| formula | space group | theory | remark | result |
|---|---|---|---|---|
| glassy Hf₀.₉₆Zr₀.₀₄O₀.₈N₀.₈ | - | ML-r2SCAN | a learned potential made the glass | εs 25 |
| InOI | C2 | ML-r²SCAN+rVV10 | - | formation energy -1.2 eV/atom |
| Ca(111)/HfN(001) | - | ML-r²SCAN+rVV10 | this method failed a lab check | interfacial work of separation 1.5 J/m² |
| Cu(111)/Sr-terminated SrZrO₃(010) | - | ML-r²SCAN+rVV10 with HSE06 band edges | - | n-type barrier height 2.1 eV |